Output of a DFT surrogate for real and hypothetical materials (not simulated directly).

Calculations on an As self-interstitial in BePbAs2 (I-42d, No. 122) with ML-r²SCAN with HSE06 band edges (remark: further charges may be stable) yield a (0/-) acceptor level above the valence band of 0.3 eV.

Calculations on Sn13TeSe13S15 (C2/m, No. 12) with ML-HSE yield an estimated VBM–CBM gap of 1.0 eV.

With ML-r²SCAN+rVV10, we obtain for Pt3Sn(111) on OsB2(110) (ruthenium diboride structure) (remark: this method failed a lab check) a work of separation (WoS) of 3.3 J/m².

Calculations on amorphous SrO/La2O3/Na2O-doped SiO2 (8.9 mol% SrO, 8.3 mol% La2O3 and 2.8 mol% Na2O) with ML-r²SCAN with HSE06's shift (remark: a learned potential made the glass; this method failed a lab check) yield an estimated optical band gap (Tauc) of 6.6 eV.